{"compound": "Zr2Pt4Ga3Al", "space_group": "P4mm", "method": "ML-r²SCAN", "least unscreened plasma energy over polarisations [eV]": 2.86}